Predictions of a model fitted to DFT (not simulated directly):

Crystal  Space group  Functional  Energy of cohesion [eV/atom]
CoNb2B2  Cmmm, #65  ML-DFT-r2SCAN  6.7
Ga2SnPt3Au6  Cmme  ML-DFT-r2SCAN  4.1
Mn8Nb4La  I4/mmm, #139  ML-DFT-r2SCAN  4.3
AgNa2Rb3F9  C2/m, #12  ML-DFT-r2SCAN  3.3
Mg5V2MoIrPdAu4  P1  ML-DFT-r2SCAN  3.8
Al5LaTi4  P4/mmm, #123  ML-DFT-r2SCAN  4.4
Mg3PdSr3  C2/m, #12  ML-DFT-r2SCAN  2.3
Zn2Na2O3  P41212, #92  ML-DFT-r2SCAN  3.5
Ba2WO5  Pca21  ML-DFT-r2SCAN  6.2
Sr3Ba3Li8Si4N12  P2, #3  ML-r2SCAN+rVV10  4.5
PdNiInV  Pmmm, #47  ML-DFT-r2SCAN  4.2
MnMo4Ta5  C2/m, #12  ML-DFT-r2SCAN  6.7
P2La  Fmmm, #69  ML-DFT-r2SCAN  4.7
Ga16Ir9Y2  Immm, #71  ML-DFT-r2SCAN  5.0
Pt9Pd2Ir  P4/mmm, #123  ML-DFT-r2SCAN  5.5
La3Se4  I-43d, #220  ML-r2SCAN+rVV10  5.6